Surrogate-model predictions

We ran surrogate r²SCAN+rVV10 on the P6_3/mmc Sr(10-11)/R-3m RbHoS2(10-14) interface (remark: this method failed a lab check: work of separation) and found that its work of separation is 0.9 J m⁻². When the P6_3/mmc Ru(10-10)/I4_1/a SrZnF4(101) interface is calculated with surrogate r²SCAN+rVV10 (remark: this method failed a lab check: work of separation), the work of separation is 1.3 J m⁻². We ran surrogate r²SCAN+rVV10 on the I4/m Nb5Se4(100)/Fd-3m YNi2(110) interface and found that its work of separation is 1.8 J m⁻². We ran surrogate r²SCAN+rVV10 on the R32 Ni3S2(10-11)/F-43m DyNiSb(100) interface (remark: this method failed a lab check: work of separation) and found that its work of separation is 1.9 J m⁻². When the Pnma LaGaO3(001)/P2_1/c Sr2B2O5(001) interface is calculated with surrogate r²SCAN+rVV10, the work of separation is 1.3 J m⁻². When the P6_3/mmc AgCoO2(0001)/R-3c AlF3(01-12) interface is calculated with surrogate r²SCAN+rVV10, the work of separation is 0.4 J m⁻². When the RuAl(110)/Si-terminated W5Si3-structured Mo5Si3(110) interface is calculated with surrogate r²SCAN+rVV10 (remark: this method has passed no lab check, and failed one on pairs that react), the work of separation is 4 J m⁻². When the P2_1/c NdPO4(010)/Fm-3m CaF2(111) interface is calculated with surrogate r²SCAN+rVV10, the work of separation is 0.7 J m⁻². We ran surrogate r²SCAN+rVV10 on the Fm-3m Mg2Sn(110)/P2_12_12_1 BeO2H2(001) interface and found that its work of separation is 0.8 J m⁻². When the Pm-3m SmRh(110)/Pm-3m YB6(110) interface is calculated with surrogate r²SCAN+rVV10, the work of separation is 3.1 J m⁻². When I4/mmm In(110) on P63/mmc Hf(10-11) is calculated with surrogate r²SCAN+rVV10, the work of separation is 2.8 J m⁻². When R-3m LiPb(01-12) on Pm-3n Nb3Pt(110) is calculated with surrogate r²SCAN+rVV10, the work of separation is 2.5 J m⁻². We ran surrogate r²SCAN+rVV10 on the I4/mmm In(001)/R-3c LaAlO3(01-12) interface (remark: this method failed a lab check: work of separation) and found that its work of separation is 1.2 J m⁻². When the Pnnm RuSb2(110)/P4_2/nmc ZrO2(100) interface is calculated with surrogate r²SCAN+rVV10, the work of separation is 0.7 J m⁻². We ran surrogate r²SCAN+rVV10 on P63/mmc Ru(0001) on P-3m1 SrZn2P2(0001) (remark: this method failed a lab check: work of separation) and found that its work of separation is 2.4 J m⁻². We ran surrogate r²SCAN+rVV10 on the Pm-3m TmMg(100)/Fm-3m Cu(111) interface and found that its work of separation is 2.9 J m⁻².